| Compound | Space group | Case | Theory | Remark | Result |
|---|---|---|---|---|---|
| single-layer BiOBr in contact with Re(0001) | - | - | ML-r2SCAN+rVV10 | - | work of adhesion W_adh for rigid separation 0.57 J/m^2 |
| NaMnHfS4 | Cm | - | ML-r2SCAN+rVV10 | - | bulk modulus B 41.3 GPa |
| rock salt-type KCl(001)/Tl(0001) interface | - | - | ML-r2SCAN+rVV10 with HSE06 band edges | - | ΦBn 2.54 eV |
| Nb₃Co electrode on amorphous HfO₂, with 7 interfacial O atoms per nm² | - | - | ML-r²SCAN | a learned potential made the glass; this method failed a lab check | effective work function (EWF) 4.12 eV |
| thallium uranate | I4/mmm | - | ML-r²SCAN | - | enthalpy of formation -2.29 eV atom⁻¹ |
| CaW6O12 | R-3 | (0001) surface, from the bulk band edges | ML-HSE | - | ionisation energy 5.01 eV |
| ZnN₂O₂F₄ | P2₁/c | (102̄)-oriented surface | ML-r2SCAN+rVV10 | - | surface energy γ 0.35 J/m^2 |
| Bi2Se2Br7 | P4/n | - | ML-r2SCAN+rVV10 | - | hole effective mass mp* 7.1 m_0 |